ML estimates for known or invented materials:

Formula  Theory  Remark  Work of separation [J/m²]
TeCl(ClH)$_{2}$ homobilayer  ML-r2SCAN+rVV10  this method failed a lab check  0.234
YGaI homobilayer  ML-r2SCAN+rVV10  this method failed a lab check  0.236
Nb$_{3}$Cl$_{8}$ homobilayer  ML-r2SCAN+rVV10  this method failed a lab check  0.232
bilayer CuGeTe3  ML-r2SCAN+rVV10  this method failed a lab check  0.336
CoSnTe$_{4}$ homobilayer  ML-r2SCAN+rVV10  this method failed a lab check  0.504
Cd$_{2}$TaTe$_{2}$ homobilayer  ML-r2SCAN+rVV10  this method failed a lab check  0.348
CuC$_{2}$Ge$_{2}$O$_{6}$F$_{6}$ homobilayer  ML-r2SCAN+rVV10  this method failed a lab check  0.274
bilayer 1T-Nb2GaSe2  ML-r2SCAN+rVV10  this method failed a lab check  0.399